Calculated results with some random noise added

polar orthorhombic HfO2, single La atom replacing Hf next to a single Y atom replacing Hf | approximate HSE06 (remark: the host may rearrange around La_Hf–Y_Hf(+2); the host may rearrange around La_Hf–Y_Hf(+1)) | (+2/+1) level measured from the valence band maximum 0.59 eV